Compound	Space group	Theory	Result
As<sub>2</sub>Te<sub>3</sub>	R-3m	ML-r²SCAN and r²SCAN+rVV10	high-frequency relative permittivity 31.7
MgAl2SbAsSe4	R-3m	ML-r²SCAN	electronic contribution to the dielectric constant from r2SCAN 7.35
Cs2NaScF6	Fm-3m	ML-r²SCAN and r²SCAN+rVV10	high-frequency relative permittivity 2.28
Cs5NpO6	C2/m	ML-r²SCAN	high-frequency relative permittivity 3.51
Mg2PbAs2	P63/mmc	ML-HSE06	high-frequency relative permittivity 13.8
Al<sub>4</sub>As<sub>2</sub>Se<sub>3</sub>	Cm	ML-r²SCAN and r²SCAN+rVV10	high-frequency relative permittivity 6.48
SrCN<sub>2</sub>	P4<sub>3</sub>22	ML-r²SCAN	high-frequency relative permittivity 3.15
Cu<sub>2</sub>CdB<sub>2</sub>O<sub>6</sub>	P2<sub>1</sub>/c	ML-r²SCAN	electronic contribution to the dielectric constant from r2SCAN 3.87